Estimates for ideal, clean interfaces

| Crystal | Method | Remark | Work of separation W_sep [J/m²] |
|---|---|---|---|
| Pnma IrSi(010) with a Fm-3m Pd(100) overlayer | ML-estimated r²SCAN+rVV10 | - | 4.06 |
| Ir(001)–Si3N4(10−10) (α-silicon nitride structure) interface | ML-estimated r²SCAN+rVV10 | this method failed its lab check | 3.17 |
| Fm-3m VH2(110) with a C2/m TaSb2(001) overlayer | ML-estimated r²SCAN+rVV10 | - | 2.74 |
| Pbcn MgNb2O6(100) with a P63/mmc Ti(0001) overlayer | ML-estimated r²SCAN+rVV10 | this method failed a lab check: work of separation | 3 |
| Fm-3m CoSi2(111) with a P63/mmc Ru(10-10) overlayer | ML-estimated r²SCAN+rVV10 | - | 4.35 |
| Ir(001)–Ca-ended CaTiO3(010) (orthorhombic perovskite type) interface | ML-estimated r²SCAN+rVV10 | this method failed a lab check: a work of adhesion's change between two substrates | 1.82 |
| Fm-3m Li2Te(111) with an I4/mcm Co2B(101) overlayer | ML-estimated r²SCAN+rVV10 | this method failed a lab check: work of separation | 1.18 |
| V(110)–TaN(110) (rock salt structure) interface | ML-estimated r²SCAN+rVV10 | this method has passed no lab check, and failed one on pairs that react | 4.94 |